Rough figures, taken from calculations and perturbed at random

Crystal	Space group	System	Method	Remark	Result
cubic Y2O3	Ia-3	complex of a Hf_Y substitution and Si on the Y site	approximate HSE06	-	-1/-2 transition level relative to the CBM (downward) -0.06 eV
4H-SiC	-	As in place of one Si atom paired with S at a C site	approximate HSE06	-	complex binding energy, As_Si(+1) + S_C(+2) → As_Si–S_C(+3) -1.04 eV
β-Ga2O3	C2/m	Sn on Ga's site next to a vacancy of O	approximate HSE06	at or just beyond a band edge in HSE06	transition level above valence band (+1/-1) 4.22 eV
Sc2O3	-	+4 state of mobile interstitial Ge, bixbyite	approximate HSE06	-	activation energy for migration (in all three dimensions) 1.77 eV